Predictions of a model fitted to DFT for materials that may not exist (not first-principles results):

Task: estimate the ML-r2SCAN result for In20Sn9Ge6 (I-4).
Answer: bulk resistivity at room temperature 77 μΩ cm

Task: estimate the ML model of the study of a defect (r2SCAN, against HSE06's band edges) result for interstitial H in Nd2O3 (Ia-3) (remark: further charges may be stable).
Answer: defect formation energy E_f (EF at midgap, most favorable chemical potentials) 0.72 eV

Q: What does ML-G0W0 with spin-orbit coupling give for the zinc manganese aluminum sulfide ZnMnAl₄S₈ (P4̄, #81)?
A: The predicted Eg is 4.42 eV.

Task: estimate the ML-r2SCAN+rVV10 result for YSb3S6 (P-62m).
Answer: incompressibility 33.9 GPa